Rough figures, taken from calculations and perturbed at random.

For Zn substituting for Al or In at the In0.5Al0.5As/InP(001) interface (0.72 x 10^14 cm^-2), we find the approximate r²SCAN energy of segregation to the interface from within In0.5Al0.5As to be about 0.02 eV.
Going by approximate r²SCAN, the dopant segregation energy (interface minus Si bulk) for Bi in place of Ge or Si at the interface of Si0.5Ge0.5 on Si(111) (0.65×10¹⁴ per cm²) (remark: the alloy is an ordered stand-in) should be about 0.02 eV.
Evaluating the energy of segregation to the interface from within GaAs for the Al0.5Ga0.5As/GaAs(001) heterojunction with an interfacial F interstitial (0.78 x 10^14 cm^-2) with approximate r²SCAN gives about -0.82 eV.
Method: approximate HSE; property: energy of segregation to the interface from within In0.25Ga0.75As; structure: the In0.25Ga0.75As/GaAs(001) heterojunction with an interfacial Bi_As defect (1.56 x 10^14 cm^-2); value: 0.05 eV.
The predicted dopant segregation energy (interface minus Si bulk) for In incorporated on Ge or Si sites at the boundary between the Si0.75Ge0.25 layer and the underlying Si(001) (1.69 x 10^14 cm^-2) (remark: the alloy is an ordered stand-in), using approximate r²SCAN, is about -0.09 eV.
Here the dopant segregation energy (interface minus Ge bulk) for Ge on (001) Si with Ga substitution for either Ge or Si at the interface (0.84 x 10^14 cm^-2) is given by approximate r²SCAN as 0.16 eV.
Modelling H as an interstitial at the interface of GaAs on Ge(001) (1.55×10¹⁴ per cm²) (remark: another sort of site lies lower) with approximate r²SCAN, one finds that the dopant segregation energy (interface minus Ge bulk) is -0.13 eV.
We report the approximate r²SCAN energy of segregation to the interface from within GaAs for the Al0.25Ga0.75As/GaAs(001) heterojunction with an interfacial N_As defect (0.78 x 10^14 cm^-2) as about -0.4 eV.
The energy of segregation to the interface from within In0.5Al0.5As that approximate r²SCAN assigns to the In0.5Al0.5As/In0.5Ga0.5As(001) heterojunction with an interfacial P_As defect (1.44 x 10^14 cm^-2) is about 0.01 eV.
Q: What is the approximate HSE dopant segregation energy (interface minus Si bulk) for F as an interstitial at the interface of Si0.75Ge0.25 on Si(110) (1.19×10¹⁴ per cm²) (remark: the alloy is an ordered stand-in)? A: about -0.1 eV.
Property: dopant segregation energy (interface minus Si bulk); system: Mg incorporated on Ge or Si sites at the boundary between the Si0.75Ge0.25 layer and the underlying Si(001) (1.69 x 10^14 cm^-2) (remark: the alloy is an ordered stand-in); approximate r²SCAN value: -0.24 eV.
The approximate r²SCAN data give the energy of segregation to the interface from within Si0.25Ge0.75 for Se substituting for Ge or Si at the interface of Ge grown on Si0.25Ge0.75(001) (0.79 x 10^14 cm^-2) (remark: the alloy is an ordered stand-in) as 0.0 eV.
Property: dopant segregation energy (interface minus Si bulk); system: Ge on (110) Si with N substitution for either Ge or Si at the interface (1.59 x 10^14 cm^-2) (remark: another sort of site lies lower); approximate r²SCAN value: about -0.11 eV.
For B in place of Ge or Si at the interface of Ge on Si0.25Ge0.75(001) (1.59×10¹⁴ per cm²) (remark: the alloy is an ordered stand-in), approximate HSE gives the dopant segregation energy (interface minus Ge bulk) as about -0.01 eV.
The entry for Cd substituting for Ga or In at the In0.5Ga0.5As/InP(001) interface (1.43 x 10^14 cm^-2) records the approximate HSE energy of segregation to the interface from within InP as -0.2 eV.
When S substituting for Ge or Si at the interface between Si0.5Ge0.5 and the Ge(001) substrate (0.78 x 10^14 cm^-2) (remark: the alloy is an ordered stand-in) is treated with approximate r²SCAN, the energy of segregation to the interface from within Si0.5Ge0.5 is 0.0 eV.
Entry for S substituting for As or P at the In0.5Al0.5As/InP(001) interface (1.43 x 10^14 cm^-2): approximate HSE energy of segregation to the interface from within InP = about 0.01 eV.
Based on approximate HSE, the dopant segregation energy (interface minus Ge bulk) for Se in place of Ge or Si at the interface of Ge on Si(001) (1.69×10¹⁴ per cm²) is estimated at -0.13 eV.
